# Surrogate-model predictions for possibly hypothetical materials

compound  symmetry  method  refractive index at 589 nm (along c)
Rb3La3NpS8  R-3m  ML-r2SCAN+rVV10 shifted to the HSE06 gap  1.99
MnNi$_2$O$_6$Ti  R3, rhombohedral  ML-r2SCAN+U shifted to the HSE06 gap  2.68